Machine-learning estimates, not calculations

{"formula": "β-Ga2O3", "sg": "C2/m", "case": "interstitial H next to interstitial K", "xc": "ML-predicted DFT-HSE06", "binding energy for neutral defects (isolated defects minus complex) [eV]": -0.05}
{"formula": "α-Al2O3", "case": "(Fe_Al–Zr_Al) defect complex", "xc": "estimated DFT-HSE06", "binding energy for Fe_Al[−] + Zr_Al[+] → (Fe_Al-Zr_Al)[0] (isolated defects minus complex) [eV]": 1.02}
{"formula": "monoclinic HfO2", "sg": "P21/c", "case": "Nb on Hf's site next to W on Hf's site", "xc": "surrogate DFT-HSE06", "binding energy for Nb_Hf[−] + W_Hf[0] → (Nb_Hf-W_Hf)[−] (isolated defects minus complex) [eV]": 0.08}
{"formula": "bixbyite In2O3", "sg": "Ia-3", "case": "interstitial H next to interstitial Ni", "xc": "ML-estimated DFT-HSE06", "binding energy for H_i[+] + Ni_i[2+] → (H_i-Ni_i)[3+] (isolated defects minus complex) [eV]": -0.62}
{"formula": "4H-SiC", "sg": "P6_3mc, no. 186", "case": "(As_C–Na_i) defect complex", "xc": "surrogate DFT-HSE06", "binding energy for neutral defects (isolated defects minus complex) [eV]": 0.06}
{"formula": "wurtzite AlN", "case": "(La_Al–La_Al) defect complex", "xc": "ML-estimated DFT-HSE06", "binding energy for La_Al[+] + La_Al[+] → (La_Al-La_Al)[2+] (isolated defects minus complex) [eV]": -0.12}
{"formula": "rutile GeO2", "sg": "P42/mnm", "case": "Ag on Ge's site next to a vacancy of O", "xc": "ML-DFT-HSE06", "binding energy for neutral defects (isolated defects minus complex) [eV]": 5.54}
{"formula": "zinc-blende InP", "sg": "F-43m", "case": "Al on In's site next to Ta on In's site", "xc": "ML-estimated DFT-HSE06", "binding energy for EF at the CBM (isolated defects minus complex) [eV]": -0.02}
{"formula": "monoclinic ZrO2", "case": "(Be_Zr–V_Zr) defect complex", "xc": "estimated DFT-HSE06", "binding energy for Be_Zr[2−] + V_Zr[2−] → (Be_Zr-V_Zr)[4−] (isolated defects minus complex) [eV]": 0.59}
{"formula": "hexagonal La2O3", "case": "(C_La–C_O) defect complex", "xc": "ML-predicted DFT-HSE06", "binding energy for C_La[−] + C_O[2−] → (C_La-C_O)[3−] (isolated defects minus complex) [eV]": 2.73}
{"formula": "wurtzite GaN", "sg": "P6_3mc, no. 186", "case": "(C_N–Nb_Ga) defect complex", "xc": "estimated DFT-HSE06", "binding energy for C_N[−] + Nb_Ga[2+] → (C_N-Nb_Ga)[+] (isolated defects minus complex) [eV]": 1.5}
{"formula": "zinc blende GaAs", "case": "(Se_As–Sn_Ga) defect complex", "xc": "ML-estimated DFT-HSE06", "binding energy for Se_As[+] + Sn_Ga[+] + 2 e⁻ → (Se_As-Sn_Ga)[0] (isolated defects minus complex) [eV]": 0.16}